Surrogate-model predictions

When the trigonal TiSe₂(0001)/trigonal MgO₂H₂(0001) interface is calculated with ML-predicted r²SCAN+rVV10 (remark: this method failed a lab check: work of separation), the work of separation is 0.3 J/m².
We ran ML-predicted r²SCAN+rVV10 on P6/mmm HfB2(11-20) on Fm-3m Pt(100) and found that its work of separation is 5.6 J/m².
When the β′-TaRu(111)/tetragonal ThOTe(001) interface is calculated with ML-predicted r²SCAN+rVV10 (remark: this method failed a lab check: work of separation), the work of separation is 1.7 J/m².
We ran ML-predicted r²SCAN+rVV10 on the hexagonal NbN(101̄0)/β-Mo₂N(100) interface and found that its work of separation is 3.9 J/m².
When the cubic ScPt₃(111)/rhombohedral La₄Ti₃O₁₂(0001) interface is calculated with ML-predicted r²SCAN+rVV10 (remark: this method failed a lab check: work of separation), the work of separation is 1.8 J/m².
When Pm-3m CoAl(110) on Fd-3m NdPt2(100) is calculated with ML-predicted r²SCAN+rVV10, the work of separation is 3.2 J/m².
When RuAl(110) on N-ended Ti3AlN(001) (antiperovskite structure) is calculated with ML-predicted r²SCAN+rVV10 (remark: this method has passed no lab check, and failed one on pairs that react), the work of separation is 3.8 J/m².
When Pt(111) in contact with rock salt-type HfN(001) is calculated with ML-predicted r²SCAN+rVV10 (remark: this method has passed no lab check, and failed one on pairs that react), the work of separation is 4.5 J/m².
When the fcc Au(110)/monoclinic PrCuS₂(001) interface is calculated with ML-predicted r²SCAN+rVV10 (remark: this method failed a lab check: work of separation), the work of separation is 1.1 J/m².
When the monoclinic La₂Si₂O₇(001)/tetragonal ZnCN₂(100) interface is calculated with ML-predicted r²SCAN+rVV10, the work of separation is 1.6 J/m².
When Pm-3m MgAg(111) on Fm-3m Pt(111) is calculated with ML-predicted r²SCAN+rVV10, the work of separation is 3.3 J/m².
When the cubic NbC(100)/hexagonal BaAgP(101̄0) interface is calculated with ML-predicted r²SCAN+rVV10 (remark: this method failed a lab check: work of separation), the work of separation is 0.9 J/m².